Properties predicted by machine learning for real and hypothetical materials (not first-principles results).

We ran ML-r²SCAN on the (01-12) surface of BeTa2V3Re4 (space group R-3m) and found that its work function is 4.30 eV.